Task: estimate the ML-DFT (r2SCAN) result for Ga9Rh2Nd (P6/mmm, No. 191).
Answer: color coordinate L* 83

Q: What does ML-DFT (r2SCAN) give for AuTiLu2O (P4/mmm, No. 123)?
A: The color coordinate L* is 77.

Task: estimate the ML-DFT (r2SCAN) result for Ag6Mn6Dy (P6/mmm, No. 191).
Answer: color coordinate L* 80

Q: What does ML-DFT (r2SCAN) give for Y2P3TiAl4 (P-4m2, No. 115)?
A: The color coordinate L* is 75.

Task: estimate the ML-DFT (r2SCAN) result for WSn2Ni2Ga2V (Immm, No. 71).
Answer: color coordinate L* 77

Task: estimate the ML-DFT (r2SCAN) result for Sc2Ag5Ca4 (P2/m, No. 10).
Answer: color coordinate L* 83

Q: What does ML-DFT (r2SCAN) give for ZnSr6O8 (Fm-3m, No. 225)?
A: The color coordinate L* is 38.

Task: estimate the ML-DFT (r2SCAN) result for Au2Nb3Ta4 (C2/m, No. 12).
Answer: color coordinate L* 82

Q: What does ML-DFT (r2SCAN) give for LaCo2Ga3 (Cmcm)?
A: The color coordinate L* is 77.

Q: What does ML-DFT (r2SCAN) give for ScHfNi2Al4 (Amm2)?
A: The color coordinate L* is 78.

Task: estimate the ML-DFT (r2SCAN) result for BiZnNi (P3m1, No. 156).
Answer: color coordinate L* 81

Task: estimate the ML-DFT (r2SCAN) result for AuCrMn6 (Imma, No. 74).
Answer: color coordinate L* 74